ML estimates for possibly hypothetical materials (not calculations)

| Compound | Symmetry | System | Theory | Remark | Result |
|---|---|---|---|---|---|
| TiH$_{2}$Br$_{3}$ | #194 | - | ML-r2SCAN+U+rVV10 | - | CBM effective mass 8.1 m_0 |
| In$_{0.625}$Al$_{0.0625}$Ga$_{0.3125}$As/InAlAs (In content 87.5%) heterostructure, strained to InP (001) | - | - | ML-HSE06 with spin–orbit coupling | this method failed a lab check | band offset CBM(second layer) − CBM(first layer) 0.02 eV |
| NaRb$_{4}$AuO$_{4}$ | #12 | - | ML-DFT (r2SCAN) | - | estimated bandgap energy 1.89 eV |
| glassy Si$_{34.9}$Sc$_{2.2}$O$_{42.1}$N$_{20.7}$ | - | - | ML-DFT (r2SCAN) | a learned potential made the glass | energy of formation per atom -2.24 eV per atom |
| Mg$_{2}$HfTcO$_{6}$ | #1 | - | ML-r2SCAN+U | without LO-TO splitting | highest optical phonon frequency at Γ 748 cm⁻¹ |
| AgMg$_{2}$InTe$_{4}$ | #121 | H interstitial | an ML model of the study of a defect (r2SCAN+rVV10, against HSE06's band edges, with one trapped carrier's self-interaction removed) | further charges may be stable | formation energy of the defect with the Fermi level at mid-gap, under growth conditions that favour it 1.87 eV |
| LiCaBr$_{3}$(001) | #62 | from the bulk band edges | ML-hybrid DFT (HSE06) | - | ionization potential 7.96 eV |
| La$_{2}$Ti$_{3}$Al$_{3}$TcC$_{3}$ | #63 | - | ML-DFT (r2SCAN) | - | heat of formation -0.56 eV per atom |
| YPdS$_{2}$(10-14) | #166 | - | ML-DFT (r2SCAN) | - | work function φ 4.92 eV |
| ZnCdS (Zn content 43.75%)/In$_{0.6875}$Al$_{0.1875}$Ga$_{0.125}$P heterostructure, strained to GaAs (001) | - | - | ML-HSE06 with spin–orbit coupling | this method failed a lab check | band offset CBM(second layer) − CBM(first layer) 0.40 eV |
| Nb$_{2}$Co$_{2}$AlSb | #122 | - | ML-DFT (r2SCAN) | - | ion-clamped dielectric constant 22.5 |
| Au | #166 | dilute Ru impurity | ML-r2SCAN+rVV10 | - | solution energy E$_{sol}$ (elemental solute reference) 1.45 eV |